Wherever a method is named below, the value is a machine-learned estimate of what it would give, not a calculation or measurement. Some random noise has been added.

The predicted pair binding energy (neutral charge states, negative if unbound) for Na at a site normally held by Mo and Si substituting for S on neighbouring sites in ML MoS2, using ML-HSE06, is 0.98 eV.
Here the pair stabilization energy (energy saved by combining two neutral defects into a neutral complex) for ML WS2 containing a single O adatom and Te on the S sublattice as nearest neighbours is given by ML-HSE06 as about -0.1 eV.
The ML-HSE06 pairing energy (isolated defects minus complex) for neutral pair from neutral constituents for a Te dopant on a S site adjacent to a Br dopant on a S site in zinc-blende ZnS (F4̄3m, #216) is about 0.4 eV.
Entry for Pb(001) on Ti2N(111) with Cl at 4.2 atoms per nm² where the two meet (remark: not checked against measurements): ML-r2SCAN film-substrate work of separation (including relaxation, with the impurity remaining on the surface where it is more stable) = 0.0 J/m2.
In the case of interstitial B next to interstitial S in zinc-blende SiGe (F-43m, an ordered alloy), the binding energy (positive if they attract) (between neutral defects) from ML-HSE06 is 1.9 eV.
Within ML-r2SCAN, the interface segregation energy for the Mo interstitial placed at the TaV2-on-Si(110) interface (remark: an idealized interface) comes to -3.5 eV.
